Machine-learning estimates, not calculations

Q: What does surrogate r2SCAN+rVV10 give for hexagonal Sc₅Si₃(10-10) with a hexagonal Zr₅Ge₃(10-10) overlayer?
A: The work of separation is 4.18 J/m².

Task: estimate the surrogate r2SCAN+rVV10 result for cubic NbO(100) with a cubic V(110) overlayer.
Answer: work of separation 4.68 J/m²

Task: estimate the surrogate r2SCAN+rVV10 result for hexagonal LaGa₂(0001) with an orthorhombic Cu₃Sn(021) overlayer.
Answer: work of separation 2.36 J/m²

Task: estimate the surrogate r2SCAN+rVV10 result for rhombohedral NaYS₂(0001) with a cubic AlAs(110) overlayer.
Answer: work of separation 0.27 J/m²

Task: estimate the surrogate r2SCAN+rVV10 result for orthorhombic PdGe(111) with a hexagonal Pm(0001) overlayer.
Answer: work of separation 3.18 J/m²

Task: estimate the surrogate r2SCAN+rVV10 result for cubic CsHgF₃(100) with a cubic CdF₂(111) overlayer.
Answer: work of separation 0.64 J/m²

Q: What does surrogate r2SCAN+rVV10 give for Pnma TiSi(001) on P-3m1 PtSe2(0001)?
A: The work of separation is 1.16 J/m².

Task: estimate the surrogate r2SCAN+rVV10 result for tetragonal PbBrF(001) with a cubic AgSbF₆(100) overlayer.
Answer: work of separation 0.38 J/m²

Q: What does surrogate r2SCAN+rVV10 give for monoclinic As₂Te₃(001) with a cubic TaC(100) overlayer (remark: this method failed a lab check: work of separation)?
A: The work of separation is 0.94 J/m².

Task: estimate the surrogate r2SCAN+rVV10 result for Pm-3m ZrRu(100) on I4/mmm Ba2ZrS4(001) (remark: this method failed a lab check: work of separation).
Answer: work of separation 1.9 J/m²

Q: What does surrogate r2SCAN+rVV10 give for TiAl(101) on W-ended WC(0001) (tungsten carbide structure) (remark: this method has passed no lab check, and failed one on pairs that react)?
A: The work of separation is 4.6 J/m².

Task: estimate the surrogate r2SCAN+rVV10 result for cubic Li₂Te(111) with an orthorhombic InS(101) overlayer.
Answer: work of separation 0.55 J/m²

Q: What does surrogate r2SCAN+rVV10 give for V(110) on TaN(10−10) (tungsten carbide structure) (remark: this method has passed no lab check, and failed one on pairs that react)?
A: The work of separation is 4.52 J/m².

Task: estimate the surrogate r2SCAN+rVV10 result for cubic ZrO₂(111) with an orthorhombic CuSe₂(001) overlayer (remark: this method failed a lab check: work of separation).
Answer: work of separation 0.52 J/m²

Task: estimate the surrogate r2SCAN+rVV10 result for cubic RbCl(100) with a cubic Yb(111) overlayer (remark: this method failed a lab check: work of separation).
Answer: work of separation 0.24 J/m²

Task: estimate the surrogate r2SCAN+rVV10 result for P-6m2 MoP(10-10) on I4/mcm Co2B(211).
Answer: work of separation 3.83 J/m²